Machine-learning estimates, not calculations

RuAl(110) on Zr-ended CaZrO3(010) (orthorhombic perovskite structure) by ML-r2SCAN+rVV10 (remark: this method failed a lab check: a work of adhesion's change between two substrates) => work of separation 1.65 J m⁻²
P4/mmm MnGa (001)/Ibam SiSe₂ (010) by ML-r2SCAN+rVV10 (remark: this method failed a lab check: work of separation) => work of separation 1.61 J m⁻²
Cmcm NaAlF₄ (010)/Pnma GdAlO₃ (001) by ML-r2SCAN+rVV10 => work of separation 1.11 J m⁻²
P4/mmm TiAl (101)/I4₁/amd Sn (110) by ML-r2SCAN+rVV10 => work of separation 2.02 J m⁻²
P6₃/mmc Ti (0001)/Fm3̄m Co₂FeSi (100) by ML-r2SCAN+rVV10 => work of separation 4.83 J m⁻²
P63/mmc Li3As(10-10) on R-3m RbLuS2(10-14) by ML-r2SCAN+rVV10 => work of separation 0.54 J m⁻²
NiAl (110)/TiO₂ (101) (anatase type) interface by ML-r2SCAN+rVV10 (remark: this method failed a lab check: a work of adhesion's change between two substrates) => work of separation 0.85 J m⁻²
P6̄2m Pd₂Ge (101̄0)/R32 Ni₃S₂ (011̄2) by ML-r2SCAN+rVV10 => work of separation 2.68 J m⁻²
Pm3̄m TmAu (110)/C2/m Nb₂Se (001) by ML-r2SCAN+rVV10 => work of separation 1.8 J m⁻²
I4₁/amd WB (001)/Pbcn FeAl₃Si₂ (100) by ML-r2SCAN+rVV10 => work of separation 2.99 J m⁻²
P6₃/mmc WS₂ (0001)/R3̄c PrAlO₃ (0001) by ML-r2SCAN+rVV10 => work of separation 0.44 J m⁻²
Pm3̄m YbHg (110)/P2₁/c Pd₇Se₂ (101̄) by ML-r2SCAN+rVV10 => work of separation 2.87 J m⁻²
Fm3̄m Rh (110)/P4₁32 Mo₃Al₂C (110) by ML-r2SCAN+rVV10 => work of separation 5.52 J m⁻²
Pnma ZrPtGe (001)/F4̄3m BeTe (100) by ML-r2SCAN+rVV10 (remark: this method failed a lab check: work of separation) => work of separation 1.56 J m⁻²
Fm3̄m Al (111)/Fm3̄m Rb₂O (100) by ML-r2SCAN+rVV10 (remark: this method failed a lab check: work of separation) => work of separation 0.38 J m⁻²
Ru (0001)/orthorhombic perovskite-type NaTaO₃ (120) interface by ML-r2SCAN+rVV10 (remark: this method failed a lab check: a work of adhesion's change between two substrates) => work of separation 1.16 J m⁻²